ML estimates for real and hypothetical materials.

* Na2PtBi (F-43m), (110) surface: ML-RPBE Ead of O using RPBE 0.33 eV
* BiMnSn2Se5 (Cmc2_1): ML-r2SCAN+rVV10 formation energy from the elements -0.47 eV atom⁻¹
* KTaO3/AgNbO3 interface on a (001) NdScO3 substrate: an ML model of a dielectric-dependent hybrid+SOC (remark: this method failed a lab check) valence band step from AgNbO3 to KTaO3 -0.83 eV
* IBrF2 (P4_2/mnm): ML-r2SCAN and r2SCAN+rVV10 ion-clamped dielectric constant 4.23
* Ag2HgGeO4 (I-4): ML-DFT (r2SCAN) incompressibility 87 GPa
* barium indium tantalate(110) (Fm-3m): ML-DFT (r2SCAN) specific surface energy 1.42 J/m^2
* Al3Zn4Ga6Ge4N17(312) (I-42m): ML-DFT (r2SCAN) valence band maximum below the vacuum level 5.53 eV
* Ti2In5 on AlGaN2(0001): ML-r2SCAN with HSE06 band edges (remark: this method failed a lab check) electron injection barrier 1.40 eV
* Hf4Sc12Ga9Sb8W3 (I4/mmm): ML-DFT (r2SCAN) formation energy from the elements -0.72 eV atom⁻¹
* KLiTa4Te3(101) (P4/mmm): ML-r2SCAN+rVV10 electron work function 3.59 eV
* Tl3U2SCl10 (I4/mmm): ML-r2SCAN+U average electron effective mass 15.9 mₑ
* P21/c BaO2H2(001) on I41/a HfGeO4(001): ML-r2SCAN+rVV10 with HSE06 band edges valence band step from HfGeO4 to BaO2H2 0.76 eV
* CaS(100) [Fm-3m] deposited on YMg(100) [Pm-3m]: ML-r2SCAN+rVV10 (remark: this method failed a lab check) interfacial work of separation 1.14 J/m^2
* VOSe(100) (P2_1/c), from the bulk band edges: ML-DFT (r2SCAN) valence band maximum below the vacuum level 5.58 eV
* ordered Na0.5Li0.5Cl(0001) (P3m1), from the bulk band edges: ML-hybrid DFT (HSE06) valence band maximum below the vacuum level 8.40 eV
* SiO2-B2O3-P2O5 glass (molar ratio 72.6:22.9:4.5): ML-r2SCAN with HSE06's shift (remark: a learned potential made the glass; this method failed a lab check) estimated Tauc-plot optical bandgap 8.11 eV
* Cu2CdGeTeSe3 (Cm), Gd_Cd: ML-hybrid DFT (HSE06) (remark: further charges may be stable; 4f levels left out) (+1/0) defect level above the top of the valence band 0.77 eV
* ordered Ba0.5Ca0.5H2 (P-1): ML-DFT (r2SCAN) mh* 0.96 mₑ
* PbHfO3/NaNbO3 interface on a (001) SrZr0.25Ti0.75O3 substrate: an ML model of a dielectric-dependent hybrid+SOC (remark: this method failed a lab check) valence band step from NaNbO3 to PbHfO3 0.83 eV
* ScMg2SnC (P4/mmm): ML-r2SCAN, quasi-harmonic to first order mean linear thermal expansion coefficient at 300 K from r2SCAN 11.6 ppm/°C
* Al3Sc(111) on Al2O3(0001) (corundum structure): ML-r2SCAN+rVV10 (remark: this method failed a lab check) interfacial work of separation 1.14 J/m^2
* Hg0.375Cd0.625S/In0.6875Al0.1875Ga0.125P on InP(001): ML-HSE06+SOC (remark: this method failed a lab check) conduction band step from Hg0.375Cd0.625S to In0.6875Al0.1875Ga0.125P 0.87 eV
* Sr2CaAl2P4 (C2/m), Ti on Al's site: ML-r2SCAN+rVV10 with HSE06 band edges (remark: further charges may be stable) (+1/0) defect level above the top of the valence band 0.66 eV
* Fe53P (R32): ML-DFT (r2SCAN) estimated energy band gap 0.00 eV
* Au(111) on CaZrO3(001) (orthorhombic perovskite structure): ML-r2SCAN+rVV10 with HSE06 band edges electron injection barrier 2.66 eV
* CdPaCl6 (R-3): ML-r2SCAN+rVV10 incompressibility 18.2 GPa
* Y4AgInO(131) (Cmcm): ML-r2SCAN+rVV10 specific surface energy 1.32 J/m^2
* Ba3SrGa3Al3O12Te (R3): ML-DFT (r2SCAN) incompressibility 82 GPa
* Al2B5 (P21/m), (101) surface: ML-DFT (r2SCAN) electron work function 4.33 eV
* crystalline MoZrC2 on amorphous Al2O3: ML-DFT (r2SCAN) (remark: a learned potential made the glass) unrelaxed work of adhesion 1.31 J/m^2
* C19H21BO3 (P1): ML-r2SCAN+rVV10 formation energy from the elements -0.20 eV atom⁻¹
* Be2AuAlTe4 (I-42m), interstitial Mg: an ML model of the study of a defect (r2SCAN, against HSE06's band edges) (remark: further charges may be stable) ΔHf of the defect at EF = E_VBM + Eg/2 in its most favorable growth limit 3.29 eV